Output of a DFT surrogate for known or invented materials:

According to ML-DFT (r2SCAN), V₁₀Cu₇Au₄ (space group C2) has a formation energy of 0.0 eV per atom.